These calculated values have been blurred a little, so none is exact.

The predicted electron barrier from the first layer into the second for the Ba0.5Sr0.5HfO3–PbSnO3 heterointerface on a (001) PbHf0.75Sn0.25O3 substrate (remark: this method failed a lab check: barrier for electrons), using approximate dielectric-dependent hybrid + SOC, is -1.83 eV.
The approximate HSE06 result for the metastable transition level below conduction band (-1/-2) of As on Si's site next to P on Si's site in α-quartz SiO2 (P3221) (remark: the host may rearrange around As_Si–P_Si(-2)) is about 1.07 eV.
The approximate r2SCAN number for the activation energy of diffusion of Va_Rh-mediated Si_Rh diffusion in fcc Rh is 2.77 eV.
The approximate HSE06 prediction for the transition level below conduction band (-1/-2) of a vacant W site in 2H-WS2 is 0.95 eV.
Result for Co_i diffusion in orthorhombic YF3 (+3 charge state) (remark: At the highest saddle the closed shell isn't the lowest electronic state; If the spin changes on the way, to 4 unpaired electrons, the barrier in r2SCAN could be as low as 2.11 eV; If the spin changes on the way, to 4 unpaired electrons, the barrier in HSE06 could be as low as 1.87 eV; If the spin changes on the way, to 2 unpaired electrons, the barrier in r2SCAN in the smaller cell could be as low as 2.62 eV), approximate r2SCAN level, upper bound on the migration barrier (in all three dimensions): about 3.40 eV.
For substitutional F on the O site adjacent to substitutional Ca on the Y site in bixbyite Y2O3, we find the approximate PBE0 binding energy (positive if they attract) (Ca_Y(-1) + F_O(+1) → Ca_Y–F_O(0)) to be 0.5 eV.
If you need the hole barrier from the lower sheet into the upper for the 2D heterostructure Bi2Te3/ZrS2 (remark: this method failed a lab check: barrier for holes), approximate r2SCAN+rVV10 with HSE06 band edges gives -1.63 eV.
